Within ML-DFT-r2SCAN, MgNiRhZn (110) (space group F-43m, #216) is found to have an electron work function of 4.3 eV. The (11-1) surface of Ni2PtSi4 (space group C2/m) was studied in ML-DFT-r2SCAN, where its electron work function equals 4.8 eV.